Machine-learning estimates, not calculations

| crystal | functional | remark | W_sep [J m-2] |
|---|---|---|---|
| RbIO₃(112̄0)/KTbS₂(101̄4) | estimated r2SCAN+rVV10 | - | 0.44 |
| NiB(010)/Cu₃TaTe₄(110) | estimated r2SCAN+rVV10 | this method failed a lab check: work of separation | 0.89 |
| YSe(100)/SrGa₄O₇(110) | estimated r2SCAN+rVV10 | this method failed a lab check: work of separation | 1.63 |
| hexagonal Co(101̄1)/TiAl(110) | estimated r2SCAN+rVV10 | - | 4.19 |